Estimates for ideal, clean interfaces

compound  theory  remark  work of separation [J m-2]
Sn(100) on a NaBr(110) substrate  ML-r2SCAN+rVV10  this method failed a lab check: work of separation  0.3